Compound & Theory & Remark & Schottky barrier Φ$_{n}$ [eV] \\
\hline
Ca2N on GaSb(110) & ML-r2SCAN with HSE06 band edges & this method failed a lab check & 0.33 \\